Surrogate-model predictions

NiSi2, vacancy-assisted Al on Si sites (with V_Si), fluorite-type by ML-estimated r2SCAN → kinetic barrier to long-range diffusion 1.68 eV
Sc2O3, interstitially diffusing Zr [+4], bixbyite by estimated r2SCAN → long-range migration barrier 2.37 eV
ZnSe, S on Se moving with a neighbouring V_Se [+2], zinc-blende by ML-predicted r2SCAN → migration barrier 1.5 eV
SiC [P63mc], niobium hopping via vacancies, 4H, on C's site, paired with a vacancy of C, charge -2 by surrogate r2SCAN → migration energy 4.36 eV
BAs, interstitially diffusing Si carrying total charge -1, zinc-blende by ML-r2SCAN → energy barrier for diffusion (excluding formation) 1.37 eV
ZnTe [F-43m], mobile interstitial Hf, q = 0, zinc-blende by surrogate HSE06 → energy barrier for diffusion (excluding formation) 1.49 eV
litharge-type SnO, Mo_int [+1] by ML-predicted r2SCAN → migration barrier 1 eV
ZnO [P63mc], interstitial C atoms [0], wurtzite by surrogate HSE06 → migration energy 1.98 eV